Estimates for ideal, clean interfaces

Crystal; Theory; Remark; Work of separation [J/m²]
Im-3m Fe(110)/Pna21 BiInO3(010) interface; estimated r2SCAN+rVV10; this method failed a lab check: work of separation; 2.6
Os(0001)/LiYF4(112) interface; estimated r2SCAN+rVV10; this method failed a lab check: a work of adhesion's change between two substrates; 0.7
CoAl(110)/Sc-terminated ScB2(0001) interface; estimated r2SCAN+rVV10; this method has passed no lab check, and failed one on pairs that react; 3.7
Pm-3m ThRh3(111) on P41212 SiO2(101); estimated r2SCAN+rVV10; this method failed a lab check: work of separation; 2.6
P42/mnm V8N(100) on Pm-3m BaNbO3(100); estimated r2SCAN+rVV10; -; 3.3
Fd-3m Ge(100)/Fm-3m NaCl(110) interface; estimated r2SCAN+rVV10; -; 0.4
Pmc21 AlInN2(100) [wurtzite (11-20)] on Pn-3m Cu2O(111); estimated r2SCAN+rVV10; -; 1.8
P63/mmc Ru(0001)/Fm-3m Pb(111) interface; estimated r2SCAN+rVV10; -; 2.5
Cmcm CrB(010) on R-3m Sb(01-15); estimated r2SCAN+rVV10; -; 2.6
P4/mmm MnPt(001)/Fd-3m YPt2(100) interface; estimated r2SCAN+rVV10; -; 3.8
P213 RuSi(100)/P63mc GaN(10-10) interface; estimated r2SCAN+rVV10; -; 2.1
Fm-3m Ni(111)/Pm-3m Sr3SnO(100) interface; estimated r2SCAN+rVV10; -; 2.2
Fm-3m Co2MnSi(211)/F-43m CuCl(100) interface; estimated r2SCAN+rVV10; this method failed a lab check: work of separation; 1.7
R3m Sb2TeSe2(0001) on R-3m RbHoSe2(11-20); estimated r2SCAN+rVV10; -; 0.3
Mo(110)/Sc-terminated ScB2(0001) interface; estimated r2SCAN+rVV10; this method has passed no lab check, and failed one on pairs that react; 3.7
P42/mnm Ti2N(111)/P4/mmm CoPt(101) interface; estimated r2SCAN+rVV10; -; 4.5